Estimates, from a fitted model

# ML-estimated thermal conductivity k [W/(m K)]; ML-estimated volume per atom [Å³]; ML-estimated ΔH_f [eV/atom]; ML-estimated Debye temperature [K]
CaCu(CO3)2: 3.8 10.84 -1.9 477
YbEr2Bi2: 1.3 29.5 -0.9 174
KSe: 1.1 35.3 -1.1 188
Zn3Ga2Si3O12: 3.7 9.90 -2.6 594
B0.8In0.2As: 60 15.95 -0.01 484
VSF7: 1.2 14.30 -2.3 211
TiZn2As2: 2.8 18.27 -0.51 307
ScCs2YF8: 1.6 17.96 -4.0 282
LaPNi: 8 19.24 -1.2 317
EuSn2: 11 28.3 -0.66 192
ONi4As2: 11 12.37 -0.48 298
HoTeBi (F-43m): 14 29.2 -1.1 188
ordered NaBr0.75Cl0.25: 2.2 25.7 -1.9 235
La0.99Sc0.01VO4: 4.6 13.99 -3.2 380
InSb0.91As0.09: 6.3 33.6 -0.16 209
La3Al5Te12: 0.9 32.0 -1.1 196
Al0.4Ga0.6As: 13 22.6 -0.51 352
Ag7PO6: 1.0 14.46 -0.79 197
HgB2S4: 2.2 18.67 -0.42 246
WS0.6Se1.4: 27 19.58 -0.71 245
Ga2Pb2O7: 4.3 12.24 -1.5 374
Gd3Si2Ni6: 10 15.74 -0.64 317
Bi2W4O11: 7.3 13.95 -1.9 290
Li2Ca2O3: 6.7 11.69 -2.7 665
RbLu(MoSe4)2: 1.2 28.7 -0.8 146
Rb6Sr3WO9: 0.9 20.4 -2.3 243
FeAgSeO: 2.6 18.44 -0.68 208
Sc0.6Nd1.4Si2O7: 2.0 12.67 -3.5 517
SrTi2: 9 26.9 0.09 233
Al0.58In0.42As: 7.3 24.6 -0.47 309
Ce0.95Ho0.05B6.2: 41 10.07 -0.54 668
Cr2PtO4 (Fddd): 8 10.77 -1.8 442